ML-r²SCAN+rVV10 predicts that RbBeCl3 [C2/m, monoclinic] (remark: without LO-TO splitting) has an ω_max(Γ) of 653 cm^-1.

ML-r2SCAN gives La2ZnGe3 [Pmm2, orthorhombic] (remark: without LO-TO splitting) an ω_max(Γ) of 244 cm^-1.

ML-r2SCAN gives GeNb(PO4)3 [R3c, rhombohedral] (remark: without LO-TO splitting) an ω_max(Γ) of 1293 cm^-1.

ML-r2SCAN predicts that TaNbSiAu [P3m1] (remark: without LO-TO splitting) has an ω_max(Γ) of 369 cm^-1.

ML-r2SCAN predicts that cadmium orthoborate [I4/mcm, tetragonal] (remark: without LO-TO splitting) has an ω_max(Γ) of 1283 cm^-1.

ML-r²SCANh gives AgScCl4 [Cmmm] (remark: without LO-TO splitting) an ω_max(Γ) of 332 cm^-1.

ML-r2SCAN gives Cs2AlHF4 [P21] (remark: without LO-TO splitting) an ω_max(Γ) of 1348 cm^-1.

ML-r2SCAN predicts that LaZn [Pm-3m, cubic] (remark: without LO-TO splitting) has an ω_max(Γ) of 119 cm^-1.

ML-PBEsol+U gives SrRhF6 [R-3, rhombohedral] (remark: without LO-TO splitting) an ω_max(Γ) of 599 cm^-1.

ML-r2SCAN predicts that Sr4Hf2Zn2Te3O19 [P1] (remark: without LO-TO splitting) has an ω_max(Γ) of 783 cm^-1.

ML-r²SCAN+rVV10 gives KLiPbS2 [C2/m, monoclinic] (remark: without LO-TO splitting) an ω_max(Γ) of 379 cm^-1.

ML-r²SCAN+U predicts that V4Zn2CoNiO14 [P21, monoclinic] (remark: without LO-TO splitting) has an ω_max(Γ) of 952 cm^-1.

ML-r2SCAN gives NbPt2O6 [Pnnm, orthorhombic] (remark: without LO-TO splitting) an ω_max(Γ) of 751 cm^-1.

ML-r2SCAN predicts that Bi2Zr6O15 [Pc, monoclinic] (remark: without LO-TO splitting) has an ω_max(Γ) of 765 cm^-1.

ML-r2SCAN predicts that Ba2AgBiS4 [R3, rhombohedral] (remark: without LO-TO splitting) has an ω_max(Γ) of 269 cm^-1.

ML-r²SCAN+U predicts that YCu2O4 [C2/c, monoclinic] (remark: without LO-TO splitting) has an ω_max(Γ) of 652 cm^-1.